Learned estimates of DFT results.

[ML-HSE06] monoclinic SrSbO3 (P21/c), (10-1) face, from the bulk band edges: E_vac − E_VBM = 4.78 eV